A machine-learned model estimated all of the following values to approximate the stated functional; they are not calculations or measurements. Some random noise has been added.

The predicted binding energy Eb (energy released on pairing) for neutral defects for the zirconium–manganese complex (Zr(i)–Mn(Ge)) in zincblende Si0.5Ge0.5 (F-43m, No. 216, ordered alloy), using ML-estimated HSE06, is about 2.35 eV.
For the binding energy (energy released on pairing) for neutral pair from neutral constituents of the manganese-arsenic pair (Mn_i–As_Ti) in anatase TiO2, ML-estimated HSE06 yields 0.49 eV.
What does ML-estimated HSE06 give for the pairing energy (neutral pair from neutral constituents, positive means attraction) of an Au_Hf-Cd_Si pair in zircon-type hafnium orthosilicate? 1.31 eV.
As for interstitial Sc next to interstitial Zr in zinc-blende SiGe (F-43m, an ordered alloy), the E_b (neutral pair from neutral constituents, positive = bound) with ML-estimated HSE06 comes out at about 1.37 eV.
Applied to a layer of In(101) on a substrate of N-ended tungsten carbide-structured TaN(0001) with an amount of H equivalent to 1 ML sandwiched between them (remark: not checked against measurements), ML-estimated r2SCAN gives the relaxed separation energy per unit area as 0.0 J/m^2.
The short answer is that the ML-estimated r2SCAN impurity-modified work of separation for Fe(110) deposited over Si impurities at 9.1e14 cm⁻² on NaCl(110) (remark: not checked against measurements) is 0.2 J/m^2.
Evaluating the work of adhesion (energy per area to part the interface into relaxed surfaces, leaving the impurity where the energy is lower) for Ce(111) deposited over 9.0 N atoms per square nanometre on ZrC(001) (remark: not checked against measurements) with ML-estimated r2SCAN gives 1.2 J/m^2.
The predicted segregation energy per dopant atom for interstitial Mn at the boundary between Si(001) and a film of LaSn3 (remark: an idealized interface), using ML-estimated r2SCAN, is -1.38 eV.
The pairing energy (positive means attraction) for neutral pair from neutral constituents that ML-estimated HSE06 assigns to Pt in an interstitial position paired with W in an interstitial position in baddeleyite (zirconia) is 0.5 eV.
For the Mo(110)/tetragonal zirconia-structured ZrO2(001) boundary decorated with a sheet density of 1.2e15 C atoms per cm² (remark: this method failed a lab check: a work of adhesion's change between two substrates), we find the ML-estimated r2SCAN+rVV10 work of separation (relaxed, with the impurity staying on whichever surface gives the lower energy) to be 0.6 J/m^2.
The segregation energy (final minus initial energy as the dopant leaves the semiconductor interior for the best interface site) for an interstitial Ag atom sitting between the Mo3Ge film and the Si(110) surface (remark: an idealized interface), according to ML-estimated r2SCAN, is -2.1 eV.
The ML-estimated r2SCAN value of the energy of segregation (dopant at the optimal interface site minus dopant in the semiconductor) for a single Zn interstitial at the interface that Ge(001) forms with a-Ga2O3 (remark: an idealized interface; a learned potential made the glass) is about -2.8 eV.
For one In atom in place of a host Si atom at the buried interface of Ni2Si-covered SiGe(001) (remark: an idealized interface), the dopant segregation energy (positive if the dopant prefers the semiconductor interior to every interface site) expected from ML-estimated r2SCAN is -0.9 eV.
[ML-estimated r2SCAN] The segregation energy per atom (most stable interface position minus a position inside the semiconductor) for a-HfTiO4 on Si(001) with As on a host lattice site at the interface (remark: an idealized interface; a learned potential made the glass) is -0.6 eV.
For the complex formed when the Pd interstitial joins a complex of one vacancy and one As on adjoining lattice sites in Si-I, ML-estimated HSE06 gives the interstitial binding energy (relative to the existing neutral cluster and a distant neutral interstitial, positive if bound) as 4.0 eV.
This section concerns Ba on W's site next to Te on Se's site in 2H-WSe2 (P63/mmc), whose complex binding energy (energy released on pairing) for neutral defects in ML-estimated HSE06 is 0.2 eV.
Entry for interstitial Cl next to interstitial Ru in diamond-cubic Ge (Fd-3m): ML-estimated HSE06 association energy for neutral pair from neutral constituents (isolated defects minus complex) = 0.6 eV.
